Formula & Theory & Interfacial energy [J m⁻²] \\
\hline
Pd/diamond(110) contact & ML-r2SCAN meta-GGA & 3.8 \\
NbSi2 on ZnO(0001) & ML-r2SCAN meta-GGA & -0.1 \\
TiSi2/diamond(001) contact & ML-r2SCAN meta-GGA & 3.5 \\
Sc3CoC4/InGaP2(001) contact & ML-r2SCAN meta-GGA & -0.5 \\
HfC on AlP(001) & ML-r2SCAN meta-GGA & 1.1 \\
MoNi3/AlAs(001) contact & ML-r2SCAN meta-GGA & 1.0 \\
Ta2Co on Si(001) & ML-r2SCAN meta-GGA & 0.3 \\
Ta2AlC/CdS(0001) contact & ML-r2SCAN meta-GGA & -0.4 \\
V3B2 on H-terminated diamond(001) & ML-r2SCAN meta-GGA & 3.6 \\
TiGe2/GaP(001) contact & ML-r2SCAN meta-GGA & 0.8 \\
TiCu on GaSb(110) & ML-r2SCAN meta-GGA & 0.2 \\
V2AlC/GaAs(001) contact & ML-r2SCAN meta-GGA & 0.8 \\
TiSb/Ge(111) contact & ML-r2SCAN meta-GGA & 0.6 \\
TiZn3/CdZnTe2(110) contact & ML-r2SCAN meta-GGA & 0.7 \\
Zr3Si2/BeTe(001) contact & ML-r2SCAN meta-GGA & 0.6 \\
CrSi/InAlAs2(001) contact & ML-r2SCAN meta-GGA & 1.8 \\
LaRh3/O-terminated diamond(001) contact & ML-r2SCAN meta-GGA & -3.1 \\
ReSi/Ga2AsP(110) contact & ML-r2SCAN meta-GGA & 1.5 \\
TiPt8 on ZnO(000-1) & ML-r2SCAN meta-GGA & 0.9 \\
WIr/InP(001) contact & ML-r2SCAN meta-GGA & 0.9 \\
Ba on β-Ga2O3(100) & ML-r2SCAN meta-GGA & -4.1 \\
Mo3Si/InGaP2(110) contact & ML-r2SCAN meta-GGA & 1.3 \\
Au/InGaP2(110) contact & ML-r2SCAN meta-GGA & 0.5 \\
Gd3Si5 on Ge(111) & ML-r2SCAN meta-GGA & -0.2 \\